Estimated by a model fitted to DFT

- Fm-3m NdS(100) on P-3m1 La2O2S(0001): estimated r2SCAN+rVV10 (remark: this method failed a lab check: work of separation) work of separation 0.94 J/m²